Machine-learning estimates, not calculations

We ran ML-predicted HSE06 on S substituting for O and an interstitial Cr atom on neighbouring sites in m-HfO2 and found that its binding energy associated with S_O(+2) + Cr_i(+3) → S_O–Cr_i(+5) is -0.8 eV. We ran ML-estimated HSE06 on an interstitial O atom and substitutional C on the O site side by side in alpha-Al2O3 and found that its binding energy for all-neutral constituents is 3.3 eV. We ran ML-predicted HSE06 on a complex of substitutional Pt on the C site and Se substituting for C at nearest-neighbour separation in 4H-SiC and found that its neutral complex dissociation energy is 1.73 eV.